Estimated by a model fitted to DFT

| formula | space group | system | functional | migration barrier [eV] |
|---|---|---|---|---|
| polar orthorhombic hafnia | No. 29 | vacancy-mediated In diffusion on the Hf sublattice, 5- charge state | estimated r²SCAN | 2.42 |
| orthorhombic yttrium trifluoride | No. 62 | migration of the B interstitial, 1- charge state | ML-HSE06 | 1.13 |
| zircon-type hafnium orthosilicate | No. 141 | migration of the B interstitial, 1+ charge state | surrogate HSE06 | 1.37 |
| fluorite-type calcium fluoride | No. 225 | migration of the I interstitial, 1- charge state | ML-predicted r²SCAN | 1 |
| bulk 2H-tungsten diselenide | No. 194 | migration of the As interstitial, 1- charge state | ML-predicted HSE06 | 1.18 |
| tetragonal zirconium dioxide | No. 137 | vacancy-mediated S diffusion on the O sublattice, neutral charge state | ML-r²SCAN | 2.35 |
| Si | Fd-3m | Au migration by the vacancy mechanism, diamond-cubic, on Si's site, paired with a vacancy of Si, charge -1 | ML-r²SCAN | 1.46 |
| hexagonal lanthana | No. 164 | migration of the Au interstitial, 3+ charge state | estimated r²SCAN | 1.48 |